the VAu<sub>2</sub>–3C-SiC (100) interface was studied in ML-DFT (r2SCAN), where its interface energy equals 1.32 J/m². the Ta<sub>2</sub>AlC–In<sub>2</sub>AsP (110) interface was studied in ML-DFT (r2SCAN), where its interface energy equals 0.53 J/m². the LaGa<sub>2</sub>–AlN (000-1) interface was studied in ML-DFT (r2SCAN), where its interface energy equals 1.70 J/m². Within ML-DFT (r2SCAN), the Ho–InAs (110) interface is found to have an interface energy of -3.51 J/m².